## As-doped hcp-Co at 800 K
ML-r2SCAN results
ΔG_seg at grain boundaries: -0.49 eV

## HfTiO4 (space group P21), (102) surface, from the bulk band edges
ML-r2SCAN results
ionization energy: 7.24 eV

## ML WSi2N4/TaC(100)
ML-r2SCAN+rVV10 with HSE06 band edges results
remark: this method failed a lab check
n-type Schottky barrier height: 0.39 eV

## Te88Sn6Ge6 glass
ML-r2SCAN+rVV10 results
remark: a learned potential made the glass
elastic modulus: 20.6 GPa

## amorphous Si48Sc41Ca11 oxynitride with 40% N
an ML model of a learned potential results
mass density: 3.29 g/cm³

## amorphous Ge20Ga10S70
ML-r2SCAN+D3 results
remark: a learned potential made the glass
energy of formation per atom: -0.30 eV atom⁻¹

## orthorhombic InNiO4Rb2 (space group Amm2, no. 38), (100) slab
ML-r2SCAN results
meta-GGA (r2SCAN) adsorption energy for *H: -1.35 eV

## triclinic MoS24Sb14 (space group P1, no. 1)
ML-HSE06 results
predicted band-gap energy: 1.19 eV

## MgGa2/AlP(110) contact
ML-r2SCAN with HSE06 band edges results
remark: this method failed a lab check
n-type Schottky barrier height: 0.71 eV

## amorphous Si41Ti33Mg26 oxide
ML-r2SCAN results
remark: a learned potential made the glass
energy of formation per atom: -2.97 eV atom⁻¹

## TiN(001)–Ti-terminated Ti2GaC(0001) interface
ML-r2SCAN+rVV10 results
remark: this method failed a lab check
reversible work per unit area to separate the interface into two free surfaces: 2.98 J m-2

## BaSe3(001)/Sm2O2S(01-11) interface
ML-r2SCAN+rVV10 results
remark: this method failed a lab check
work per unit area to separate the interface into two free surfaces: 0.42 J m-2

## rhombohedral GaGePo (space group R-3m, no. 166), (11-23) slab
ML-r2SCAN+rVV10 results
surface energy per unit area: 0.57 J m-2

## rhombohedral B4OsPd3 (space group R-3m, no. 166)
ML-r2SCAN results
intrinsic resistivity at 300 K: 18.4 μΩ-cm

## orthorhombic O8P2Zn3 (space group Fdd2, no. 43), (110) slab, from the bulk band edges
ML-r2SCAN results
ionization energy: 8.30 eV

## Fe48W37N15 glass (ρ = 2.576 g/cm³)
ML-r2SCAN+rVV10 results
remark: a learned potential made the glass
elastic modulus: 240 GPa

## NaLuS2(10-14)/V2AlC(10-10) interface
ML-r2SCAN+rVV10 results
remark: this method failed a lab check
work per unit area to separate the interface into two free surfaces: 0.85 J m-2

## La0.53Hf0.47O0.73N0.67 glass
ML-r2SCAN results
remark: a learned potential made the glass
dielectric constant κ (static): 25.3

## orthorhombic HgLi2S4Zr (space group Pmn21, no. 31), (010) slab
ML-r2SCAN+rVV10 results
ionization energy: 6.39 eV

## La3CoAlS7 (space group P63), (11-20) surface
ML-r2SCAN+rVV10 results
ionization energy: 3.97 eV

## trigonal IrPd8Pt2Re16 (space group P312, no. 149)
ML-HSE06 results
predicted band-gap energy: 0.00 eV

## monoclinic F5Rb2Yb (space group Pc, no. 7)
ML-r2SCAN+U results
remark: without LO-TO splitting
highest-frequency Γ mode without LO–TO splitting: 458 cm-1

## P6/mmm LaCu2(10-10) on Fm-3m Au(111)
ML-r2SCAN+rVV10 results
remark: this method failed a lab check
work per unit area to separate the interface into two free surfaces: 2.93 J m-2

## MnTa3Se8 (space group Imm2)
ML-HSE06 results
predicted band-gap energy: 0.00 eV

## InSb/InAlAs (75% In) heterojunction (substrate: InP0.3125Sb0.6875(001))
ML-HSE06 + spin-orbit coupling results
remark: this method failed a lab check
conduction band lineup (second layer measured from the first layer): -0.47 eV

## Sc9Fe3Ir8Pt4 (space group P-43m)
ML-r2SCAN results
shear modulus: 70 GPa

## orthorhombic AgS2Te6Zr4 (space group Cmmm, no. 65)
ML-r2SCAN results
formation enthalpy: -1.10 eV atom⁻¹

## monoclinic Ga4O12Ti3 (space group C2/m, no. 12), (20-1) slab
ML-r2SCAN results
ionization energy: 7.80 eV

## MgO-Bi2O3-ZrO2 glass (23.5 mol% Bi2O3 and 9.9 mol% ZrO2, balance MgO)
ML-r2SCAN results
remark: a learned potential made the glass
dielectric constant κ (static): 18.3

## Ru3P (space group Pm-3m), (211) surface
ML-r2SCAN+rVV10 results
surface energy per unit area: 2.24 J m-2

## orthorhombic AuRbSe (space group Cmcm, no. 63)
ML-r2SCAN and r2SCAN+rVV10 results
high-frequency dielectric constant ε∞: 4.56

## Na2Ga4O7 (space group P-1)
ML-r2SCAN results
K0: 100 GPa